The following values are all machine-learning estimates of the named functional's results, rather than calculations or measurements. Some random noise has been added.

Turning to cubic BN with one Br atom in place of a host N atom sitting right next to an interstitial Al atom (remark: all defects neutral), the estimated HSE06 pairwise binding energy amounts to -0.5 eV.
The entry for the vacancy-centred B4V cluster in Ge (Fd-3m) after capturing Co at an interstitial site records the estimated HSE06 capture energy (drop in energy on adding one neutral interstitial to the neutral cluster) as about 1.90 eV.
The pairing energy (isolated neutral defects minus neutral pair, positive if bound) for F occupying one O site directly beside F substituting for O in wurtzite ZnO, according to estimated HSE06, is about 0.2 eV.
Estimated relaxed film-substrate work of separation for Co(0001) deposited over C at an areal density of 6.5 nm^-2 on AlN(10-10) (wurtzite structure) (remark: this method failed its lab check) (estimated r2SCAN+rVV10): 2.7 J/m².
Checked the estimated r2SCAN impurity-modified work of separation for an interface holding 5.7 Zr atoms per square nanometre between Sb(0001) and B-ended aluminium diboride-type ScB2(11-21) (remark: not checked against measurements) and got 2.1 J/m2.
The value we adopt for the estimated HSE06 binding energy (drop in energy from two distant neutral defects to one neutral pair) of the nearest-neighbour pair of interstitial Au and vanadium at a site normally held by Ge in Ge is 2.30 eV.
Q: What is the estimated HSE06 binding energy (energy released when two neutral defects form a neutral pair) for the Mo_i defect and the N_i defect in adjacent positions in the anatase TiO2 lattice? A: 4.3 eV.
We report the estimated HSE06 binding energy (energy released when two neutral defects form a neutral pair) for the 1NN complex of a single F atom replacing O with H at an interstitial site in SrTiO3 (I4/mcm) as 0.5 eV.
The table lists the estimated HSE06 defect-defect binding energy for one P atom in place of a host Si atom next to one Y atom in place of a host Si atom in Si (Fd-3m) (remark: all defects neutral) as about 2.2 eV.
Question: For a pair of adjacent defects in rhombohedral LaAlO3 comprising Cd substituting for La and the Mn interstitial, what is the pairing energy (isolated neutral defects minus neutral pair, positive if bound) in estimated HSE06? Answer: 5.4 eV.
The value we adopt for the estimated r2SCAN minimum segregation energy (interface minus semiconductor interior, at the most favourable site) of an interstitial Ru atom at the interface of HfGe on Si(111) (remark: an idealized interface) is about -3.30 eV.
For a system consisting of Fe(110) on Hf-ended orthorhombic perovskite-type SrHfO3(010) with O at 13.5 atoms per nm² where the two meet (remark: not checked against measurements), the estimated r2SCAN impurity-modified work of separation is 0.9 J/m².
For substitutional P where Ni4B3 (relaxed from COD 1510942) meets Si(001) (remark: an idealized interface), estimated r2SCAN gives the segregation energy (negative when the best interface site is more stable than a site inside the semiconductor) as -1.2 eV.
Going by estimated HSE06, the pairwise binding energy for an extra Ag atom between lattice sites immediately neighbouring Te substituting for Ge in germanium (remark: all defects neutral) should be about 0.29 eV.
Method: estimated r2SCAN; property: interfacial work of separation; structure: the Cu(001)/MoB(112) (α-MoB structure) stack with Mg at a dose of 1.0e15 cm^-2 between the layers (remark: not checked against measurements); value: about 2.3 J/m2.
If you need the neutral complex binding energy for a complex of an interstitial Pt atom and Hf at an interstitial site at nearest-neighbour separation in wurtzite AlN, estimated HSE06 gives about 2.5 eV.
System: the complex formed when an interstitial vanadium atom joins a vacancy with three Al on neighbouring lattice sites in Si; functional: estimated HSE06; capture energy (drop in energy on adding one neutral interstitial to the neutral cluster): 2.1 eV.
